Values estimated by a neural network (not simulated directly)

crystal; space group; case; method; remark; result
AcScBe₉N₈; P6₃; -; ML-DFT-r2SCAN; -; shear modulus 130 GPa
K2TiTe3; C2/m; -; ML-DFT-r2SCAN; -; predicted band gap 0.7 eV
Y6ZnCuNiAs; P-43m; -; ML-DFT-r2SCAN; -; plasma frequency 1.8 eV
B₁₀H₁₀N₂S₂; P2₁/c; -; ML-r2SCAN+rVV10; -; mean electron effective mass 3 electron masses
PdCu₃/BeTe (001); -; -; ML-DFT-r2SCAN; -; interface energy 0.9 J/m²
V₃Cr₃Ga₂; Pmm2; (0 0 1)-oriented surface; an ML model of the study of adsorption in HSE06+D4 (starting from r2SCAN's structures); -; adsorption energy of H by HSE06+D4 -1.1 eV
KInBr₄; Pnna; T = 300 K; ML-r2SCAN+rVV10; -; isotopically pure lattice thermal conductivity 0.3 W/(m K)
P6/mmm HfB2(11-20) on R-3m Bi2Te3(0001); -; -; ML-r2SCAN+rVV10 with HSE06 band edges; this method failed a lab check; electron barrier -0.6 eV
BaSrCa4MnS7; P-1; (102) surface; ML-r2SCAN+rVV10; -; surface energy 0.5 J/m²
Na₂AsF₇; P1; -; ML-DFT-r2SCAN; -; predicted band gap 5.5 eV
CaLaZnIn; P4; (1 0 0)-oriented surface; ML-DFT-r2SCAN; -; work function 3.3 eV
amorphous As69Mg31 oxynitride with 28% N; -; -; an ML model of a learned potential; -; density 3.9 g/cm³
Sr₂H₃F; P3̄m1; -; ML-DFT-HSE06; -; electronic permittivity 3.4
amorphous SiO2/HfO2 with an oxide layer of 75% Be and 25% Tb; -; -; ML-DFT-r2SCAN; "a learned potential made the glass; this method failed a lab check; the HfO2 is largely crystalline"; threshold shift -0.09 V
La₃Ta₄Ru₂Rh₄W₂; Cm; -; ML-DFT-r2SCAN; -; plasma frequency 2.8 eV
interface of InAlP (In content 31.25%) with In₀.₃₇₅Al₀.₆₂₅P₀.₇₅Sb₀.₂₅ on GaAs(110); -; -; ML-HSE06 + SOC; this method failed a lab check; hole barrier from the first layer into the second -0.8 eV
RbHfAsSe; Pmmn; -; ML-DFT-r2SCAN; -; resistivity at 300 K 63 μΩ cm
RbMg₄Bi₃; P4/mmm; (1 0 0)-oriented surface; ML-r2SCAN+rVV10; -; surface energy 0.5 J/m²
Ni₈Si₂Ge; I4/m; -; ML-DFT-r2SCAN; -; predicted band gap 0.0 eV
Rh₆Ir₂Cu; P2₁/c; -; ML-DFT-r2SCAN; -; formation energy 0.0 eV per atom
Na4TlRh3O8; R-3m; -; ML-DFT-r2SCAN; -; mean electron effective mass 0.9 electron masses
tetragonal CuAl₂ (101) on hexagonal ZnS (101̄0) [4H polytype]; -; -; ML-r2SCAN+rVV10 with HSE06 band edges; this method failed a lab check; electron barrier 1.4 eV
Na₃OCl; Pm3̄m; (3 1 0)-oriented surface; ML-DFT-r2SCAN; -; surface energy 0.5 J/m²
rhombohedral CdCl₂ (0001)/orthorhombic CsS (010) junction; -; -; ML-r2SCAN+rVV10 with HSE06 band edges; -; valence offset (film less substrate) -4.3 eV